Values estimated by a neural network for materials that may not exist:

When O on As's site in MgAs4 (space group P41212) (in the growth that favours it most) is calculated with ML-r2SCAN with HSE06 band edges (remark: further charges may be stable), the energy of defect formation with the Fermi level at the gap centre is 3.16 eV. We ran ML-r2SCAN+rVV10 with HSE06 band edges on Hᵢ in cubic Al₃GaSb₄ (space group P-43m, No. 215) (in the growth that favours it most) (remark: further charges may be stable) and found that its energy of defect formation with the Fermi level at the gap centre is 1.85 eV. When Co on Ba's site in Ba4Sb6O19 (space group I23) (in the growth that favours it most) is calculated with ML-r2SCAN with HSE06 band edges (remark: further charges may be stable), the energy of defect formation with the Fermi level at the gap centre is 2.00 eV. When Ba(Na) in tetragonal KLaNaNbO₅ (space group P4/nmm, No. 129) (in the growth that favours it most) is calculated with ML-r2SCAN with HSE06 band edges (remark: further charges may be stable), the energy of defect formation with the Fermi level at the gap centre is -0.04 eV.